Rough figures, taken from calculations and perturbed at random

| Crystal | Symmetry | Case | Method | Remark | Result |
|---|---|---|---|---|---|
| wurtzite GaN | P63mc | extra H atom between lattice sites immediately neighbouring Mn substituting for Ga | approximate HSE06 | - | binding energy of the complex formed via Mn_Ga(0) + H_i(+1) → Mn_Ga–H_i(+1) 0.5 eV |
| LaAlO3 | - | Ga interstitial with charge +1, rhombohedral | approximate r2SCAN | - | migration barrier (in all three dimensions) 1.2 eV |
| 4H-SiC | - | complex of Ga at a Si site and a P atom occupying a Si site | approximate HSE06 | - | binding energy for E_F pinned at the valence band's top -0.02 eV |
| ZnS | F-43m | migration of interstitial nitrogen, zinc-blende, charge -1 | approximate r2SCAN | - | activation energy for migration (in all three dimensions) 1.17 eV |
| diamond cubic Si | Fd-3m | Ge_Si-Te_Si pair | approximate HSE06 | - | transition level above valence band (+2/+1) 1.37 eV |
| monoclinic ZrO2 | - | F_O-Y_Zr complex | approximate HSE06 | - | reaction energy gain for F_O(+1) + Y_Zr(0) → F_O–Y_Zr(+1) 0.06 eV |
| cubic Y2O3 | Ia-3 | extra O atom between lattice sites and a single Si atom replacing Y on neighbouring sites | approximate HSE06 | - | fixed-charge binding energy (q = -1) 1.37 eV |
| β-Ga2O3 | - | C on O's site next to Ge on Ga's site | approximate HSE06 | the host may rearrange around C_O–Ge_Ga(+7); C_O–Ge_Ga(+7) may not be converged; C_O(+5) may not be converged | energy gain upon C_O(+5) + Ge_Ga(+1) + h⁺ → C_O–Ge_Ga(+7) -0.74 eV |
| hafnon (HfSiO4) | - | F_O substitution paired with substitutional Ti on the Hf sublattice | approximate HSE06 | - | fixed-charge binding energy for F_O(+1) + Ti_Hf(0) → F_O–Ti_Hf(+1) 0.63 eV |
| zinc-blende GaAs | - | N_As-Sn_Ga complex | approximate HSE06 | - | +1/0 ionization level above the VBM 1.51 eV |
| bulk hexagonal BN | - | complex of the C-on-B substitution and one Be atom in place of a host B atom at nearest-neighbour separation | approximate HSE06 | - | binding energy (positive if they attract) (between neutral defects) 4.36 eV |
| La2O3 | P-3m1 | diffusing Pd interstitials in the 0 charge state, hexagonal | approximate HSE06 | - | migration energy (within the (0 0 1) plane) 0.21 eV |
| α-Al2O3 | R-3c | carbon replacing an oxygen atom next to chlorine in place of one oxygen atom | approximate HSE06 | the host may rearrange around C_O–Cl_O(+3) | reaction energy gain for C_O(+2) + Cl_O(+1) → C_O–Cl_O(+3) -0.38 eV |
| C-type Sc2O3 | - | substitutional Zr on the Sc site adjacent to a single Si atom replacing Sc | approximate HSE06 | - | binding energy associated with Si_Sc(+1) + Zr_Sc(0) → Si_Sc–Zr_Sc(+1) 0.06 eV |
| monoclinic HfO2 | - | Ta_Hf-N_i complex | approximate HSE06 | Ta_Hf–N_i can rearrange into a lower defect; N_i can rearrange into a lower defect | energy released by the reaction Ta_Hf(+1) + N_i(-1) → Ta_Hf–N_i(0) 0.82 eV |
| 2H-MoS2 | P63/mmc | W at a Mo site beside C substituting for S | approximate HSE06 | - | 0/-1 ionization level above the VBM 0.74 eV |